Estimates, from a fitted model

# ML-estimated ion-clamped dielectric constant; ML-estimated elastic modulus [GPa]; ML-estimated melting temperature [kelvins]
CaSnF4, 2.85, 51, 850
GdBrO3 [R3m, #160], 3.68, 64, 1100
FeO0.9S0.1, 6.1, 142, 1600
RbAlS2, 3.54, 28.0, 1300
PbZr0.8Ti0.2O3 [P4mm, #99], 5.5, 118, 1500
CsFe(WO4)2, 3.53, 54, 1400
C6Br6, 3.60, 16.2, 570
KIn2I7, 4.09, 12.8, 530
MnFe(AsS3)2, 8.2, 45.7, 890
ScB0.06N0.94 [Fm-3m, #225], 8.5, 380, 3000
Cu2Mo3S4, 13.3, 135, 1400
Sm0.1Gd1.9S3, 7.4, 92, 1900
Nd2TlGaTe3Se2, 9.2, 51, 1300
Zn2W3O8, 5.5, 202, 1600
Sn0.9Zr0.1S2, 7.1, 53, 1100
BeSiP2, 8.5, 175, 2000
cesium trifluorozincate (CsZnF3), 2.22, 58, 990
indium trichloride (InCl3), 3.16, 20.0, 680
Ga0.87Al0.13As0.134P0.866, 9.0, 130, 1600
plumbic bromide (PbBr4) [I-43m, #217], 4.78, 12.0, 390
SmGaO3, 4.16, 232, 2000
CaNb0.1Ru0.9O3 [Pnma, #62], 8.0, 170, 1800
Ba2PbCl8, 3.49, 28.0, 790
MnF4, 2.79, 42.2, 530
CaPr6CuO11, 4.75, 164, 2100
SrMnF6 [R-3, #148], 2.54, 62, 940
Al3Tl3H3N7, 5.3, 77, 890
Al0.86In0.14N, 4.42, 277, 2300
Cd2C11N15, 2.67, 15.1, 430
Ta2Ni0.9Au0.1S5, 20.1, 72, 1500
Ba2Sr3Mg10Cd6Sb14, 11.7, 58, 1200
tellurium(II) iodide (TeI2) [Aea2, #41], 8.7, 18.1, 520